Machine-learning estimates, not calculations

| Crystal | Symmetry | System | Functional | Remark | Result |
|---|---|---|---|---|---|
| polar orthorhombic HfO2 | Pca21 | one In atom in place of a host Hf atom directly beside interstitial O | ML-estimated HSE06 | shallow levels aren't counted | E(-1/-3) − E_VBM 2.47 eV |
| α-quartz SiO2 | P3221 | vacancy left by a missing Si atom directly beside the Fe_i defect | surrogate HSE06 | shallow levels aren't counted | ε(+1/0) above the valence band maximum 2.72 eV |
| rock-salt MgO | - | Ga in place of one Mg atom paired with a La_Mg substitution | ML-predicted HSE06 | - | binding energy at E_F = the valence band's top -0.31 eV |
| cubic ZnTe | - | C_Te substitutional defect with Na on the Zn sublattice as its nearest neighbour | ML-HSE06 | shallow levels aren't counted | E_C − ε(0/-1) 2.23 eV |
| HfZrO4 | Pc | 1NN complex of a single W atom replacing Hf with Ti substituting for Zr, an ordered alloy | ML-predicted HSE06 | - | binding energy (positive if they attract) (Ti_Zr(0) + W_Hf(+2) → Ti_Zr–W_Hf(+2)) 0.29 eV |
| monoclinic ZrO2 | P21/c | Sc on Zr's site next to interstitial vanadium (V, which isn't a vacancy) | estimated HSE06 hybrid DFT | - | pairing energy (positive if bound) for Sc_Zr⁻¹ + vanadium_i⁺³ -> (Sc_Zr-vanadium_i)⁺² 1.04 eV |
| AlAs | F-43m | Sb(i), q = 0, zinc-blende | surrogate HSE06 | - | migration enthalpy 0.94 eV |
| hexagonal La2O3 | - | nearest-neighbor pair of a Co_i interstitial and Ta in place of one La atom | ML-HSE06 | shallow levels aren't counted | 0/-1 thermodynamic level (from VBM) 4.65 eV |
| 4H-SiC | - | Ga on C's site next to interstitial F | estimated HSE06 | shallow levels aren't counted | ε(+2/+1) above the valence band maximum 0.56 eV |
| zinc-blende CdTe | - | complex of W substituting for Cd and the Ga_Cd substitutional defect at nearest-neighbour separation | estimated HSE06 | - | equilibrium binding energy at the conduction band's bottom 0.1 eV |
| wurtzite GaN | P63mc | La_Ga-F_i pair | ML-predicted HSE06 | - | defect-pair binding energy for La_Ga(0) + F_i(+1) → La_Ga–F_i(+1) 0.63 eV |
| theta-Al2O3 | C2/m | Nb at an Al site beside Ca at an Al site | ML-HSE06 | - | fixed-charge binding energy for Ca_Al(-1) + Nb_Al(+1) → Ca_Al–Nb_Al(0) 0.65 eV |